Surrogate-model predictions

crystal & space group & case & method & remark & ε(3+/+) − E$_{v}$ [eV] \\
\hline
zincblende indium monophosphide & F-43m, #216 & S–Cl defect pair (S$_\text{P}$–Cl$_\text{P}$) & estimated HSE06 & shallow levels aren't counted & 0.79 \\